Surrogate-model predictions

At the ML-estimated r²SCAN+rVV10 level, PbBrF(001) with a Co₂FeAl(110) overlayer (remark: this method failed a lab check: work of separation) shows a work of separation of 0.71 J/m². According to ML-estimated r²SCAN+rVV10, LiZnP(110) with a perovskite CaSnO₃(100) overlayer has a work of separation of 1.52 J/m². According to ML-estimated r²SCAN+rVV10, trigonal GeO₂(10-11) with a Sr₄As₂O(001) overlayer has a work of separation of 1.68 J/m². At the ML-estimated r²SCAN+rVV10 level, TiO₂(110) (P4₂/mnm) with a MgB₂(10-11) overlayer (remark: this method failed a lab check: work of separation) shows a work of separation of 1.49 J/m². According to ML-estimated r²SCAN+rVV10, TaB(010) with a Th(100) overlayer has a work of separation of 3.79 J/m². According to ML-estimated r²SCAN+rVV10, GaAs(110) with a ScAs(100) overlayer (remark: this method failed a lab check: work of separation) has a work of separation of 0.85 J/m². At the ML-estimated r²SCAN+rVV10 level, CuInS₂(101) with a CoAl(110) overlayer (remark: this method failed a lab check: work of separation) shows a work of separation of 1.72 J/m². At the ML-estimated r²SCAN+rVV10 level, Pm-3m TiRe(100) on P63mc CdS(10-10) (remark: this method failed a lab check: work of separation) shows a work of separation of 2.16 J/m². According to ML-estimated r²SCAN+rVV10, SrTl(110) with a BaNb₇O₉(001) overlayer has a work of separation of 1.4 J/m². According to ML-estimated r²SCAN+rVV10, Hf₃AlN(010) with a Sc₃InN(110) overlayer has a work of separation of 2.59 J/m². According to ML-estimated r²SCAN+rVV10, Bi₂Al₄O₉(100) with a BaMgF₄(010) overlayer has a work of separation of 0.77 J/m². At the ML-estimated r²SCAN+rVV10 level, AlB₂(0001) with a Ta₂Si(101) overlayer shows a work of separation of 4.01 J/m². At the ML-estimated r²SCAN+rVV10 level, YPt₃(110) with a HfGe₂(021) overlayer shows a work of separation of 3.86 J/m². According to ML-estimated r²SCAN+rVV10, HgIn(01-12) with a Nb₃B₄(101) overlayer has a work of separation of 2.38 J/m². At the ML-estimated r²SCAN+rVV10 level, La(001) on Y-terminated aluminium diboride-structured YB₂(0001) (remark: this method has passed no lab check, and failed one on pairs that react) shows a work of separation of 1.6 J/m². According to ML-estimated r²SCAN+rVV10, PtSb(10-11) with a CuAu(110) overlayer has a work of separation of 2.24 J/m². According to ML-estimated r²SCAN+rVV10, P4/mbm Nb3Si2(110) on Fd-3m Ge(110) (remark: this method failed a lab check: work of separation) has a work of separation of 3.35 J/m². At the ML-estimated r²SCAN+rVV10 level, PdF₄(100) with a MgI₂(0001) overlayer shows a work of separation of 0.4 J/m². At the ML-estimated r²SCAN+rVV10 level, Fd-3m MgAl2O4(111) on Pnma TlF3(010) shows a work of separation of 2 J/m². At the ML-estimated r²SCAN+rVV10 level, Pm-3m SrTl(100) on P-3m1 Ba3MgNb2O9(01-11) (remark: this method failed a lab check: work of separation) shows a work of separation of 2.37 J/m². According to ML-estimated r²SCAN+rVV10, I41md NbP(001) on I-42m Cu2HgGeS4(001) (remark: this method failed a lab check: work of separation) has a work of separation of 2.51 J/m². At the ML-estimated r²SCAN+rVV10 level, CaF₂(111) with a Cu₂SnTe₃(101) overlayer (remark: this method failed a lab check: work of separation) shows a work of separation of 0.22 J/m². According to ML-estimated r²SCAN+rVV10, NbBO₄(100) with a FeCo(110) overlayer (remark: this method failed a lab check: work of separation) has a work of separation of 1.56 J/m². According to ML-estimated r²SCAN+rVV10, Mg(0001) with a Nb₄O₅(100) overlayer has a work of separation of 2.06 J/m².